Output of a DFT surrogate for possibly hypothetical materials (not simulated directly)

Within ML-r²SCAN+rVV10, amorphous Al89La8Si3 oxide (remark: a learned potential made the glass) is found to have a ΔE_f of -3.3 eV per atom.

Dilute-limit Rh incorporation in hexagonal Hf (P63/mmc, No. 194) was studied in ML-r2SCAN meta-GGA, where its E_sol relative to the pure solute element equals -0.2 eV.

triclinic La3In2Al2 (P-1, No. 2) was studied in ML-r2SCAN meta-GGA, where its plasma energy equals 2.2 eV.

Ta7PPbS7 (P-3) was studied in ML-r2SCAN meta-GGA, where its plasma energy equals 2.3 eV.

cubic MgCo7 (Fm-3m, No. 225) was studied in ML-r2SCAN meta-GGA, where its room-temperature resistivity equals 7 uOhm cm.

the niobium nitride (100) [Fm-3m]/barium iodide (100) [Pnma] contact was studied in ML-r²SCAN+rVV10 with HSE06 band edges (remark: this method failed a lab check), where its n-SBH equals 0.5 eV.

tetragonal Ti4Rh (I4/mmm, No. 139) was studied in ML-r2SCAN meta-GGA, where its plasma energy equals 3.6 eV.

a germanium dioxide (110) [P42/mnm]/bismuth stannate (110) [Fd-3m] junction was studied in ML-r²SCAN+rVV10 with HSE06 band edges, where its barrier height for holes going from the film to the substrate equals -1.0 eV.